Estimated by a model fitted to DFT

According to surrogate HSE06, an empty W lattice site and substitutional Se on the S site side by side in bulk 2H-WS2 (remark: shallow levels aren't counted) has a (-1/-2) level measured from the valence band maximum of 0.8 eV.

At the ML-predicted HSE06 level, a single Sn atom replacing Ga as a nearest neighbour of an interstitial Be atom in wurtzite GaN (remark: shallow levels aren't counted) shows a transition level above valence band (+3/+1) of 2.64 eV.

At the surrogate HSE06 level, Te substituting for O next to a vacancy on the Hf sublattice in Hf0.5Zr0.5O2 in hafnia's polar orthorhombic form, with Hf and Zr in alternate (001) planes shows a binding energy with the Fermi level at the conduction band's bottom of 1.35 eV.

At the ML-predicted HSE06 level, the S_O-Zn_Al complex in theta-Al2O3 shows an association energy for S_O(+3) + Zn_Al(+1) → S_O–Zn_Al(+4) of 2.54 eV.

At the ML-estimated HSE06 level, Bi substituting for C next to Cl occupying one C site in 4H-SiC (remark: shallow levels aren't counted) shows a +1/0 level below the conduction band minimum of 0.71 eV.

At the ML-hybrid DFT (HSE06) level, a complex of interstitial vanadium and a substitutional Sr impurity at the Zr site in baddeleyite (zirconia) (remark: shallow levels aren't counted) shows a (-1/-2) thermodynamic transition level above the valence band edge of 4.43 eV.

According to ML-estimated r2SCAN, the interstitial I atom carrying total charge +1 in Y2O3 (bixbyite) has a migration enthalpy of 1.34 eV.

At the ML-predicted HSE06 level, the 1NN complex of the Sn-on-Si substitution with the Fe interstitial in α-quartz SiO2 shows an equilibrium binding energy at the valence band's top of 0.35 eV.

At the estimated HSE06 level, Y at a site normally held by In and the B-on-In substitution side by side in zinc-blende InP (F-43m) shows a complex binding energy, B_In(0) + Y_In(0) → B_In–Y_In(0) of 0.12 eV.

According to surrogate HSE06, Cu on Ga's site next to interstitial Ni in zinc-blende GaAs (remark: shallow levels aren't counted) has a E(0/-1) − E_VBM of 0.7 eV.

At the ML-estimated HSE06 level, Ag occupying one Hf site in the first coordination shell of N occupying one O site in HfO2 (Pca21) shows a binding energy (positive if they attract) (between neutral defects) of 3.73 eV.

According to ML-r2SCAN, substitutional Sb on the Ge sublattice diffusing with a Ge vacancy in charge state -1 in Ge (Fd-3m) (diamond-cubic) has an activation energy for migration of 0.98 eV.